Approximate values from a learned model for real and hypothetical materials (not simulated directly).

[ML-r²SCAN] Rh4Au3Si [P4/mmm]: bulk modulus of elasticity = 202 GPa